Machine-learning estimates, not calculations

surrogate r²SCAN+rVV10 run on I41/amd Sn(100) on Cmcm InVO4(010) (remark: this method failed a lab check: work of separation) finished: work per unit area to separate the interface into two free surfaces = 1 J m⁻²
surrogate r²SCAN+rVV10 run on I4/mmm In(110) on P21/m Zn3Mo2O9(001) (remark: this method failed a lab check: work of separation) finished: work per unit area to separate the interface into two free surfaces = 0.5 J m⁻²
surrogate r²SCAN+rVV10 run on TiSi₂(010) [Cmcm] on tetragonal PtS(110) (remark: this method failed a lab check: work of separation) finished: work per unit area to separate the interface into two free surfaces = 2.9 J m⁻²
surrogate r²SCAN+rVV10 run on P63/mmc V2AlC(0001) on Fddd TiGe2(111) finished: work per unit area to separate the interface into two free surfaces = 3.9 J m⁻²
surrogate r²SCAN+rVV10 run on P42/mnm IrO2(110) on Fm-3m PbSe(111) (remark: this method failed a lab check: work of separation) finished: work per unit area to separate the interface into two free surfaces = 1 J m⁻²
surrogate r²SCAN+rVV10 run on Pm-3n Cr3Si(100) on Pm-3m TaIr3(100) finished: work per unit area to separate the interface into two free surfaces = 5.2 J m⁻²
surrogate r²SCAN+rVV10 run on cubic SrMg(100) on hexagonal WS₂(0001) (remark: this method failed a lab check: work of separation) finished: work per unit area to separate the interface into two free surfaces = 1.1 J m⁻²
surrogate r²SCAN+rVV10 run on 1T-PtTe₂(0001) on monoclinic Co₂Al₉(011) finished: work per unit area to separate the interface into two free surfaces = 1 J m⁻²
surrogate r²SCAN+rVV10 run on orthorhombic Na₂PtO₂(011) on monoclinic Cu₂SiS₃(010) finished: work per unit area to separate the interface into two free surfaces = 0.6 J m⁻²
surrogate r²SCAN+rVV10 run on Pm-3m ScPt3(100) on I41/a BaMoO4(001) (remark: this method failed a lab check: work of separation) finished: work per unit area to separate the interface into two free surfaces = 1.4 J m⁻²
surrogate r²SCAN+rVV10 run on tetragonal BaTiO₃(100) on orthorhombic InGaN₂(100) [wurtzite (11-20)] finished: work per unit area to separate the interface into two free surfaces = 2.6 J m⁻²
surrogate r²SCAN+rVV10 run on rhombohedral CuAlO₂(11-20) on cubic CaTe(100) finished: work per unit area to separate the interface into two free surfaces = 1.1 J m⁻²
surrogate r²SCAN+rVV10 run on Pm-3m MgPd(111) on P6/mmm NbB2(0001) finished: work per unit area to separate the interface into two free surfaces = 3.5 J m⁻²
surrogate r²SCAN+rVV10 run on tetragonal MnIr(101) on hexagonal LaBr₃(10-10) (remark: this method failed a lab check: work of separation) finished: work per unit area to separate the interface into two free surfaces = 0.6 J m⁻²
surrogate r²SCAN+rVV10 run on hexagonal AlB₂(10-11) on cubic Ir(111) finished: work per unit area to separate the interface into two free surfaces = 4.2 J m⁻²
surrogate r²SCAN+rVV10 run on P4/mmm Sr2Nb5O9(001) on P21/c MoO2(010) finished: work per unit area to separate the interface into two free surfaces = 2.1 J m⁻²